Learned estimates of DFT results for real and hypothetical materials:

intermetallic Hf2Co12Ni17Sn3(11-20) slab (R3m) | ML-r²SCAN | surface energy 2.08 J/m²
C4H5AgN2 (P21/c) | ML-r2SCAN+rVV10 | electron band mass 1.80 m_e
interface between Au3Zn and diamond (001) | ML-r2SCAN with HSE06 band edges (remark: this method failed a lab check) | n-type Schottky barrier 4.52 eV
aluminum telluride (Al2Te5) (P63) | ML-r2SCAN and r2SCAN+rVV10 | static k value 18.0
Ti (P63/mmc), dilute solid solution of antimony | ML-r²SCAN | solution energy relative to the elemental solute -1.33 eV
thorium tin germanide (Th5SnGe2) (P63/m) | ML-r²SCAN | predicted E_g 0.00 eV
AlB2-type ThNi2 (0001) on a tetragonal CuInSe2 (103) substrate | ML-r2SCAN+rVV10 (remark: this method failed a lab check) | ideal work of separation 2.35 J/m²
cubic TiN (100)/tetragonal ZrO2 (001) contact | ML-r2SCAN+rVV10 with HSE06 band edges (remark: this method failed a lab check) | n-type Schottky barrier 0.86 eV